Estimates for ideal, clean interfaces

Cmcm YGe3(021) on Im-3m Mo(111) by estimated r2SCAN+rVV10 → work of separation 3.6 J/m²
P41212 TeO2(101) on Fm-3m NaBr(100) by estimated r2SCAN+rVV10 → work of separation 0.28 J/m²